Rough figures, taken from calculations and perturbed at random

With approximate r²SCAN, we obtain for Ta migration by the interstitial mechanism in HfO2 (Pca21) (polar orthorhombic, charge +5) an energy barrier for migration along [0 0 1] of 2.74 eV.
Calculations on a C–F defect pair (C_N–F_i) in GaN with approximate HSE06 (remark: C_N–F_i(+1) can rearrange into a lower defect; the host may rearrange around C_N–F_i(+1); C_N–F_i can rearrange into a lower defect; F_i can rearrange into a lower defect) yield a pair binding energy for C_N× + F_i• ⇌ (C_N-F_i)• (positive means attraction) of 2.28 eV.
With approximate HSE06, we obtain for a S–Zn defect pair (S_N–Zn_Al) in AlN a (0/+) defect level above the top of the valence band of 0.56 eV.
With approximate HSE06, we obtain for a Sc–W defect pair (Sc_Hf–W_Hf) in ordered Hf0.5Zr0.5O2 (Pc) (an ordered alloy) (remark: some electrons of Sc_Hf–W_Hf(-4) may be the host's own; some electrons of Sc_Hf–W_Hf(-5) may be the host's own) a (5−/4−) defect level below the bottom of the conduction band of 0.07 eV.